Estimates from a network trained on simulations for materials that may not exist (not first-principles results).

At the ML-r²SCAN level, CdGeH2S2Se2 [#31] shows a maximum energy harvesting figure of merit of 0.50 GPa.
At the ML-r2SCAN+rVV10 and r2SCAN level, BaCdTe2 [I-42d] shows a maximum energy harvesting figure of merit of 7.24 GPa.
At the ML-r2SCAN+U and HSE06 level, MoO4Si [#109] shows a maximum energy harvesting figure of merit of 2.49 GPa.
According to ML-r²SCAN, rubidium tantalum fluoride (Rb3TaF8) [#186] has a maximum energy harvesting figure of merit of 0.54 GPa.
At the ML-r²SCAN level, ScP3O9 [Cc] shows a maximum energy harvesting figure of merit of 0.38 GPa.
At the ML-r2SCAN+rVV10 and r2SCAN level, GaAlSnF6 [Cm] shows a maximum energy harvesting figure of merit of 1.53 GPa.
At the ML-r²SCAN level, AlBCaO4 [#37] shows a maximum energy harvesting figure of merit of 3.25 GPa.
According to ML-r²SCAN, AlCs3O8 [#121] has a maximum energy harvesting figure of merit of 1.21 GPa.
At the ML-r2SCAN+U and HSE06 level, strontium copper tetrasilicate [#18] shows a maximum energy harvesting figure of merit of 0.15 GPa.
At the ML-r²SCAN level, As3Ge2Hg2P [#5] shows a maximum energy harvesting figure of merit of 0.35 GPa.
According to ML-r²SCAN, LaWN3 [R3c] has a maximum energy harvesting figure of merit of 49.89 GPa.
At the ML-r2SCAN+U and HSE06 level, Ca2O8Si3 [#186] shows a maximum energy harvesting figure of merit of 1.26 GPa.
According to ML-r2SCAN and HSE06, CuGe2O7Sr2 [#113] has a maximum energy harvesting figure of merit of 0.67 GPa.
According to ML-r²SCAN, sodium indium gallium sulfide (Na2InGaS4) [#82] has a maximum energy harvesting figure of merit of 12.49 GPa.
According to ML-r2SCAN+rVV10 and r2SCAN, DyP2Rb3Se8 [#4] has a maximum energy harvesting figure of merit of 0.29 GPa.
At the ML-r2SCAN+U and HSE06 level, bismuth gallium aluminum oxide (BiGa2AlO6) [#146] shows a maximum energy harvesting figure of merit of 11.39 GPa.